ML estimates for materials that may not exist

trigonal K3CaMg2H9 in P-3m1, #164 by ML-r2SCAN shifted to the HSE06 gap => efficiency of an ideal solar cell 0.5 μm thick by direct absorption 0.0 %
hexagonal LuCuO2 in P6_3/mmc, #194 by ML-r2SCAN => highest longitudinal phonon frequency at gamma 742 cm-1
monoclinic SrY5Mg4In5Cu3 in Cm, #8 by ML-r2SCAN => Debye temperature 297 K
triclinic CaNbPt in P-1, #2 by ML-r2SCAN+rVV10 => wavelength (dip in reflectance) 465 nm